Surrogate-model predictions

Crystal & Theory & Remark & Result \\
\hline
film of hexagonal Hf(101̄0) on hexagonal La(0001) & surrogate r2SCAN+rVV10 & - & separation work 2.6 J m-2 \\
Pm-3m TiIr3(111) on Pm-3m ScPt3(111) & surrogate r2SCAN+rVV10 & - & separation work 5.3 J m-2 \\
P4mm PbTiO3(100) on P4/nmm LaCuOS(102) & surrogate r2SCAN+rVV10 & - & separation work 1.5 J m-2 \\
film of tetragonal FePt(100) on cubic Al(111) & surrogate r2SCAN+rVV10 & - & separation work 4.5 J m-2 \\
P63/mmc Be(0001) on C2/m PaOBr3(10-1) & surrogate r2SCAN+rVV10 & this method failed a lab check: work of separation & separation work 0.2 J m-2 \\
Nb₂C(011̄2)/Li(110) interface & surrogate r2SCAN+rVV10 & this method has passed no lab check, and failed one on pairs that react & ideal work of separation (W_sep) 2 J m-2 \\
film of cubic Ag(111) on cubic GaAs(110) & surrogate r2SCAN+rVV10 & this method failed a lab check: work of separation & separation work 1.1 J m-2 \\
Fm-3m TmN(100) on Pa-3 MgTe2(110) & surrogate r2SCAN+rVV10 & - & separation work 0.8 J m-2 \\
CoSi(110)/In(101) interface & surrogate r2SCAN+rVV10 & this method has passed no lab check, and failed one on pairs that react & ideal work of separation (W_sep) 1.6 J m-2 \\
Pmc21 ScAlN2(010) [wurtzite (10-10)] on Cc Cu2SiSe3(010) & surrogate r2SCAN+rVV10 & - & separation work 1.3 J m-2 \\
Fm-3m Ag(100) on Fm-3m PbSe(111) & surrogate r2SCAN+rVV10 & this method failed a lab check: work of separation & separation work 0.6 J m-2 \\
film of cubic Fe(111) on hexagonal WS₂(0001) & surrogate r2SCAN+rVV10 & this method failed a lab check: work of separation & separation work 1 J m-2 \\